Machine-learning estimates, not calculations

Calculations on F-43m GaAs(110) on Cmc21 BaMgF4(010) with estimated r²SCAN+rVV10 yield an interfacial work of separation of 0.6 J m⁻².
With estimated r²SCAN+rVV10, we obtain for a film of tetragonal CrO2(110) on α-Po(100) an interfacial work of separation of 1.3 J m⁻².
Calculations on a film of monoclinic TaAs2(10-1) on bcc W(110) with estimated r²SCAN+rVV10 yield an interfacial work of separation of 3.1 J m⁻².
Calculations on a film of cubic ZrB12(100) on tetragonal ZnGeP2(100) with estimated r²SCAN+rVV10 (remark: this method failed a lab check: work of separation) yield an interfacial work of separation of 1.9 J m⁻².
With estimated r²SCAN+rVV10, we obtain for a film of orthorhombic Ti3B4(001) on cubic HfPdSn(100) (remark: this method failed a lab check: work of separation) an interfacial work of separation of 2.7 J m⁻².
Calculations on a film of body-centered tetragonal In(001) on cubic Lu2Ti2O7(100) with estimated r²SCAN+rVV10 (remark: this method failed a lab check: work of separation) yield an interfacial work of separation of 0.7 J m⁻².
Calculations on a film of hexagonal CdSe(0001)B on trigonal SrMg2As2(0001) with estimated r²SCAN+rVV10 yield an interfacial work of separation of 0.9 J m⁻².
With estimated r²SCAN+rVV10, we obtain for Pm-3m Pd3Sn(110) on Fm-3m Cs2PtCl6(110) (remark: this method failed a lab check: work of separation) an interfacial work of separation of 0.7 J m⁻².
Calculations on Ba(110) on LiGaO2(100) (β-NaFeO2 structure) with estimated r²SCAN+rVV10 (remark: this method failed a lab check: a work of adhesion's change between two substrates) yield an interfacial work of separation of 2.3 J m⁻².
Calculations on a film of orthorhombic Ag3Sn(100) on trigonal ZrSe2(0001) with estimated r²SCAN+rVV10 (remark: this method failed a lab check: work of separation) yield an interfacial work of separation of 0.6 J m⁻².
Calculations on a film of hexagonal Hf(0001) on cubic AlAs(111)A with estimated r²SCAN+rVV10 (remark: this method failed a lab check: work of separation) yield an interfacial work of separation of 2.5 J m⁻².
With estimated r²SCAN+rVV10, we obtain for a film of body-centered tetragonal In(110) on hexagonal Tm(0001) an interfacial work of separation of 2.4 J m⁻².
With estimated r²SCAN+rVV10, we obtain for a film of rhombohedral Y2C(0001) on C49 ZrSi2(001) an interfacial work of separation of 2.4 J m⁻².
With estimated r²SCAN+rVV10, we obtain for Fm-3m Cu(100) on R-3m CaGa2As2(10-14) (remark: this method failed a lab check: work of separation) an interfacial work of separation of 1.6 J m⁻².
Calculations on a film of monoclinic SrAl4O7(001) on hexagonal CrSi2(10-10) with estimated r²SCAN+rVV10 yield an interfacial work of separation of 1.9 J m⁻².
With estimated r²SCAN+rVV10, we obtain for Pm-3m MgAu(100) on Pnma IrSi(101) an interfacial work of separation of 2.7 J m⁻².